Surrogate-model predictions

Task: estimate the ML-estimated r2SCAN+rVV10 result for Ir3Si4(100) on LiF(100) (remark: this method failed a lab check: work of separation).
Answer: work of separation 0.35 J/m^2

Q: What does ML-estimated r2SCAN+rVV10 give for SnO2(110) on Na2HgO2(001)?
A: The work of separation is 0.61 J/m^2.

Task: estimate the ML-estimated r2SCAN+rVV10 result for ZnGa2O4(100) on AlAs(100).
Answer: work of separation 3.05 J/m^2

Q: What does ML-estimated r2SCAN+rVV10 give for Fd-3m LaPt2(110) on Pm-3m KMgH3(110) (remark: this method failed a lab check: work of separation)?
A: The work of separation is 1.63 J/m^2.

Q: What does ML-estimated r2SCAN+rVV10 give for LaSn3(100) on KI(110) (remark: this method failed a lab check: work of separation)?
A: The work of separation is 0.37 J/m^2.

Q: What does ML-estimated r2SCAN+rVV10 give for V3B4(001) on ZnTe(110) (remark: this method failed a lab check: work of separation)?
A: The work of separation is 2.08 J/m^2.

Q: What does ML-estimated r2SCAN+rVV10 give for Pmc21 AlGaN2(100) [wurtzite (11-20)] on Fdd2 Ag2O3(010)?
A: The work of separation is 3.4 J/m^2.

Q: What does ML-estimated r2SCAN+rVV10 give for R-3 Mo3Te4(11-20) on P4/mmm MnPt(001)?
A: The work of separation is 1.75 J/m^2.

Q: What does ML-estimated r2SCAN+rVV10 give for V2GaC(0001) on Pt2Ge(11-21)?
A: The work of separation is 4.89 J/m^2.

Task: estimate the ML-estimated r2SCAN+rVV10 result for Pnnm Pd2B(010) on I41/amd HfSiO4(110) (remark: this method failed a lab check: work of separation).
Answer: work of separation 1.11 J/m^2

Task: estimate the ML-estimated r2SCAN+rVV10 result for P63/mmc Hf(10-11) on R-3c InBO3(10-14) (remark: this method failed a lab check: work of separation).
Answer: work of separation 3.22 J/m^2

Task: estimate the ML-estimated r2SCAN+rVV10 result for TiSi2(010) (Cmcm) on VH2(111).
Answer: work of separation 2.81 J/m^2

Q: What does ML-estimated r2SCAN+rVV10 give for P42/mnm Ti2N(210) on F-43m CuCl(110) (remark: this method failed a lab check: work of separation)?
A: The work of separation is 2.31 J/m^2.

Task: estimate the ML-estimated r2SCAN+rVV10 result for Pm-3m RbAu(110) on Pbam Bi2Al4O9(010).
Answer: work of separation 0.74 J/m^2

Q: What does ML-estimated r2SCAN+rVV10 give for Cr3Si(100) on CrO2(101)?
A: The work of separation is 3.06 J/m^2.

Q: What does ML-estimated r2SCAN+rVV10 give for Al(110) on BiGaO3(001) (remark: this method failed a lab check: work of separation)?
A: The work of separation is 1.27 J/m^2.

Q: What does ML-estimated r2SCAN+rVV10 give for HfTe5(010) on ZrPtGe(001)?
A: The work of separation is 1.03 J/m^2.

Task: estimate the ML-estimated r2SCAN+rVV10 result for P-62m Pd2Si(11-21) on Pm-3m NdCd(111).
Answer: work of separation 2.61 J/m^2

Task: estimate the ML-estimated r2SCAN+rVV10 result for CsPbF3(110) on ZnCN2(110).
Answer: work of separation 0.56 J/m^2

Q: What does ML-estimated r2SCAN+rVV10 give for WSi2(101) on Tl(10-10)?
A: The work of separation is 1.36 J/m^2.

Q: What does ML-estimated r2SCAN+rVV10 give for HfSi(001) on NdCd(100)?
A: The work of separation is 2.46 J/m^2.

Task: estimate the ML-estimated r2SCAN+rVV10 result for Be(10-11) on IrO2(110).
Answer: work of separation 3.63 J/m^2

Q: What does ML-estimated r2SCAN+rVV10 give for PtTe(0001) on Nb4N5(001)?
A: The work of separation is 1.03 J/m^2.

Task: estimate the ML-estimated r2SCAN+rVV10 result for TiN(100) on PrHg(100).
Answer: work of separation 1.69 J/m^2

Task: estimate the ML-estimated r2SCAN+rVV10 result for β-W(110) on AgTaF6(001) (remark: this method failed a lab check: work of separation).
Answer: work of separation 1.71 J/m^2

Task: estimate the ML-estimated r2SCAN+rVV10 result for YAg(100) on ScPtSb(110) (remark: this method failed a lab check: work of separation).
Answer: work of separation 2.5 J/m^2

Task: estimate the ML-estimated r2SCAN+rVV10 result for Pt3Sn(111)/HfO2(110) (polar orthorhombic hafnia type) (remark: this method failed a lab check: a work of adhesion's change between two substrates).
Answer: work of separation 1.5 J/m^2

Q: What does ML-estimated r2SCAN+rVV10 give for HfSi2(001) on NbGa3(112)?
A: The work of separation is 2.55 J/m^2.

Task: estimate the ML-estimated r2SCAN+rVV10 result for Pd4Se(110) on BaWO4(001) (remark: this method failed a lab check: work of separation).
Answer: work of separation 0.84 J/m^2

Task: estimate the ML-estimated r2SCAN+rVV10 result for Bi4Te3(10-14) on AlSb(111)A.
Answer: work of separation 1.05 J/m^2

Task: estimate the ML-estimated r2SCAN+rVV10 result for P21/m TaS3(10-2) on P63/mmc PtSn(10-10).
Answer: work of separation 0.45 J/m^2

Q: What does ML-estimated r2SCAN+rVV10 give for KMgF3(110) on AgAuF4(101)?
A: The work of separation is 0.61 J/m^2.